These notes report only estimates from a machine-learned model of what the named methods would give, not calculations or measurements. Some random noise has been added.

The surrogate HSE06 functional places the complex binding energy (neutral defects, energy released on pairing) for the ($\mathrm{Au_{i}}$–$\mathrm{Nb_{i}}$) defect complex in zirconium(IV) silicate (I4$_1$/amd, #141) at about 2.8 eV.
Next is a vacancy–Y defect pair ($\mathrm{V_{Ge}}$–$\mathrm{Y_{Ge}}$) in α-quartz GeO$_{2}$, where surrogate HSE06 puts the association energy (neutral defects, positive means attraction) at 3.90 eV.
The surrogate HSE06 data give the binding energy (neutral pair from neutral constituents, > 0 is attractive) for the Y_In-O_i complex in CuAu-I ordered In0.5Ga0.5As (P-4m2, ordered alloy phase) as 1.0 eV.
Here the binding energy Eb (positive if bound) for neutral defects for a complex of a S dopant on an O site and a C dopant on a Hf site in monoclinic hafnium(IV) oxide (P2_1/c, no. 14) is given by surrogate HSE06 as 1.3 eV.
The surrogate HSE06 value of the binding energy of the complex (neutral defects, energy released on pairing) for a Br–Ru defect pair (Br_{S}–Ru_{i}) in zinc-blende ZnS (F-43m) is about 0.6 eV.
The entry for interstitial O next to interstitial Zr in 4H-SiC (P63mc) records the surrogate HSE06 complex binding energy (neutral defects, energy cost of separating the pair) as 2.7 eV.
For reference, the surrogate HSE06 binding energy (positive if they attract) (between neutral defects) for interstitial Co next to interstitial F in MgO (Fm-3m) is 5.8 eV.
Within the surrogate HSE06 approximation, the binding energy of the complex (neutral defects, > 0 is attractive) for the C–Sc complex (Cᵢ–Sc_Ga) in monoclinic Ga₂O₃ takes the value 0.0 eV.
